Machine-learning estimates

When Li on Mg's site in Mg2TaN3 (C2/m) is calculated with ML-DFT-HSE06 (remark: further charges may be stable), the (-/0) charge transition level above the VBM is 0.00 eV. We ran ML-HSEsol on Al₂Ba₃As₄ (Pnma) (remark: without LO-TO splitting) and found that its top zone-centre optical mode is 367 1/cm. We ran ML-r²SCAN with HSE06's shift on amorphous Hf58Ti42 oxide (remark: a learned potential made the glass; this method failed a lab check) and found that its predicted Tauc optical gap is 4.22 eV. When the (0001) face of SnMgCa₃Te₅ (R3m) is calculated with ML-r²SCAN+rVV10, the specific surface energy is 0.45 J/m^2.